Values estimated by a neural network for materials that may not exist (not first-principles results).

According to ML-r2SCAN, Lu<sub>2</sub>MgVTe<sub>4</sub> (P4/mmm, tetragonal) has a predicted band gap of 0.0 eV.
According to ML-r2SCAN, BaSrSi (F-43m, cubic) (remark: without LO-TO splitting) has a highest zone-center phonon of 156 cm-1.
According to ML-r²SCAN+U and HSE06, Sr<sub>2</sub>GeO<sub>3</sub> (Pnma, orthorhombic) has a static dielectric constant of 11.
According to ML-HSE06, LaZrN<sub>3</sub> (P1, triclinic) has an electronic permittivity of 7.9.